{"compound": "amorphous Sb14Si2Te72Se12", "method": "an ML model of a learned potential", "density [g/cm³]": 5.71}
{"compound": "Ca2LaRh", "space_group": "P-3m1", "system": "(10-11) slab", "method": "ML-r2SCAN", "adsorption energy of O by r2SCAN [eV]": -2.91}
{"compound": "HfO2 covered by LaPd", "method": "ML-r2SCAN", "remark": "a learned potential made the glass", "unrelaxed work of separation [J/m²]": 2.79}
{"compound": "Tl3Ac2BiS6", "space_group": "C2/m", "method": "ML-HSE06", "predicted band gap [eV]": 1.88}
{"compound": "Si7H22C24I2Br4O13", "space_group": "P1", "method": "ML-r2SCAN+rVV10", "electron effective mass [electron masses]": 7.2}
{"compound": "A-site-ordered perovskite calcium copper ruthenate", "method": "ML-r2SCAN", "remark": "without LO-TO splitting", "highest zone-center phonon [cm⁻¹]": 622}
{"compound": "chromium metaphosphate (CrP3O9)", "space_group": "P21/c", "method": "ML-r2SCAN+U and HSE06", "static dielectric constant": 5.11}
{"compound": "CaHoF5", "space_group": "C2/c", "method": "ML-r2SCAN+U, with HSE06's ε∞", "static dielectric constant": 8.9}
{"compound": "amorphous Ge–As–Te (8 at.% Ge, 17 at.% As and 75 at.% Te)", "method": "ML-r2SCAN+D3", "remark": "a learned potential made the glass", "predicted gap without tail states [eV]": 0.94}
{"compound": "BaTiO3/PbHfO3 on LaInO3(001)", "method": "an ML model of a dielectric-dependent hybrid + SOC", "remark": "this method failed a lab check", "hole barrier from the first layer into the second [eV]": -0.42}
{"compound": "Li3TaO4", "space_group": "C2/c", "system": "(110) surface", "method": "ML-r2SCAN", "ionization energy [eV]": 6.15}
{"compound": "C6H4Ag2N8", "space_group": "Pna21", "system": "300 K", "method": "ML-r2SCAN+rVV10", "isotopically pure lattice thermal conductivity [W/(m K)]": 1.09}
{"compound": "PrPuO3", "space_group": "Aem2", "system": "temperature: 300", "method": "ML-r2SCAN+rVV10", "mean lattice thermal conductivity with one isotope of each element at 300 K by the Boltzmann equation in r2SCAN [W/(m K)]": 4.1}
{"compound": "AuPuBr6", "space_group": "C2/m", "method": "ML-r2SCAN+rVV10", "electron effective mass [electron masses]": 3.2}
{"compound": "LiScIr4Ga2", "space_group": "R-3m", "system": "(02-21) slab", "method": "ML-r2SCAN", "work function [eV]": 4.09}
{"compound": "amorphous LaSiTaOx (La:Si:Ta = 49:33:18)", "method": "ML-r2SCAN with HSE06's shift", "remark": "a learned potential made the glass; this method failed a lab check", "predicted Tauc gap [eV]": 5.47}
{"compound": "MnCd2In5Pd3Pb2", "space_group": "R-3m", "method": "ML-r2SCAN", "formation energy [eV per atom]": -0.24}
{"compound": "Nb(110) coating on SnO2(110)", "method": "ML-r2SCAN+rVV10 with HSE06 band edges", "electron barrier [eV]": -0.49}
{"compound": "CaCd2Ge9Br24", "space_group": "P23", "system": "temperature: 300", "method": "ML-r2SCAN+rVV10", "mean lattice thermal conductivity with one isotope of each element at 300 K by the Boltzmann equation in r2SCAN [W/(m K)]": 0.290}
{"compound": "Fd-3m Lu2Ti2O7(110) deposited on P-4m2 InGaP2(100) [zincblende (110)]", "method": "ML-r2SCAN+rVV10", "remark": "this method failed a lab check", "work of separation [J/m²]": 0.52}
{"compound": "WIr5Al4", "space_group": "P4/mmm", "method": "ML-r2SCAN", "formation energy [eV per atom]": -0.87}
{"compound": "Tm(SeO3)F", "space_group": "Pnma", "system": "(121) slab, from the bulk band edges", "method": "ML-HSE06", "remark": "4f levels left out", "ionization energy [eV]": 8.21}
{"compound": "Nb5Zn2Ni3Sn5", "space_group": "R-3", "method": "ML-r2SCAN", "plasma frequency [eV]": 1.72}
{"compound": "Fm-3m BaSe(100) on F-43m HoNiSb(100)", "method": "ML-r2SCAN+rVV10 with HSE06 band edges", "remark": "4f levels left out", "valence offset (film less substrate) [eV]": -2.47}